## BaNiIrO6 in P312
ML-HSE06 results
birefringence: 0.849

## Sr3InCrO6 in R-3c
ML-r2SCAN+U and HSE06 results
birefringence: 0.142

## Lu2Si2O7 in P43212
ML-HSE06 results
birefringence: 0.015

## NaSbO3 in Pnma
ML-r²SCAN results
birefringence: 0.024

## CH3MnAg3O7P2 in P21/m
ML-HSE06 results
birefringence: 0.038

## RbPuGe2ClO5 in P-1
ML-HSE06 results
birefringence: 0.180

## Ac5Y11O24 in I-42d
ML-HSE06 results
birefringence: 0.001

## Ba4Sr8Se3S9 in P2/c
ML-HSE06 results
birefringence: 0.002

## BaRh2O6 in P-31m
ML-HSE06, on the structure from r2SCAN, of the electrons alone, at long wavelengths results
birefringence: 1.493

## CrSiSe3 in R-3
ML-HSE06 results
birefringence: 0.732

## CrSi11O25 in P1
ML-r²SCAN results
birefringence: 0.032

## BeAl4ZnSi2O12 in P21/c
ML-r2SCAN and HSE06 results
birefringence: 0.021